Surrogate-model predictions

Crystal & Space group & System & Functional & Remark & Result \\
\hline
zinc-blende GaAs & - & C_Ga-Cr_i complex & ML-estimated HSE06 & shallow levels aren't counted & transition level above valence band (+1/0) 0.9 eV \\
monoclinic ZrO2 & - & N at a site normally held by O directly beside Co at an interstitial site & surrogate HSE06 & shallow levels aren't counted & thermodynamic +7/+6 level above the valence band 0.58 eV \\
polar orthorhombic HfO2 & Pca21 & Sc occupying one Hf site and Cu on the Hf sublattice on neighbouring sites & ML-predicted HSE06 & shallow levels aren't counted & ε(-3/-4) − E_V 3.1 eV \\
Hf0.5Zr0.5O2 in hafnia's polar orthorhombic form, with Hf and Zr in alternate (001) planes & - & nearest-neighbor pair of lutetium substituting for hafnium and substitutional aluminum on the hafnium sublattice & estimated HSE06 & shallow levels aren't counted & transition level above valence band (0/-2) 1.47 eV \\
β-Si3N4 & P63/m & Ca-on-Si substitution paired with the S-on-N substitution at nearest-neighbour distance & ML-HSE06 & shallow levels aren't counted & +2/+1 ionization level above the VBM 0.12 eV \\
diamond cubic Si & Fd-3m & Cl at a site normally held by Si paired with the Pd_Si substitutional defect at nearest-neighbour distance & surrogate HSE06 & shallow levels aren't counted & (+1/0) level measured from the valence band maximum 0.85 eV \\
wurtzite AlN & - & interstitial Fe next to interstitial H & ML-estimated HSE06 & shallow levels aren't counted & ε(+1/0) above the valence band maximum 2.76 eV \\
bixbyite In2O3 & Ia-3 & Br on O's site next to P on In's site & ML-predicted HSE06 & shallow levels aren't counted & transition level above valence band (+3/+1) 1.94 eV \\
carbon & Fd-3m & complex formed by substitutional vanadium and substitutional Be & surrogate HSE06 & shallow levels aren't counted & transition level above valence band (0/-1) 2.16 eV \\
α-GaN & - & Ga_N-W_Ga complex & surrogate HSE06 & shallow levels aren't counted & +5/+3 level, VBM-referenced 0 eV \\
alpha-aluminum(III) oxide & R$\bar{3}$c & C atom occupying an Al lattice site adjacent to a vanadium interstitial defect & surrogate HSE & shallow levels aren't counted & transition level above valence band (0/-1) 5.31 eV \\
4H-SiC & - & In replacing a C atom beside a B atom occupying a C site & ML-HSE06 & shallow levels aren't counted & transition level above valence band (-1/-2) 2.37 eV \\
Cu2O & Pn-3m & Sn on Cu's site next to Zn on Cu's site & ML-estimated HSE06 & shallow levels aren't counted & +2/+1 level, VBM-referenced 1 eV \\
rutile GeO2 & - & nearest-neighbor pair of a Si_O substitution and sodium substituting for germanium & ML-HSE06 & shallow levels aren't counted & +2/+1 ionization level above the VBM 2.18 eV \\
zinc-blende BAs & - & H interstitial beside Re in place of one B atom & ML-estimated HSE06 & shallow levels aren't counted & ε(0/-1) − E_V 1.67 eV \\
β-Ga2O3 & - & Ni interstitial directly beside Al on the Ga sublattice & surrogate HSE06 & shallow levels aren't counted & +2/+1 level, VBM-referenced 2.5 eV \\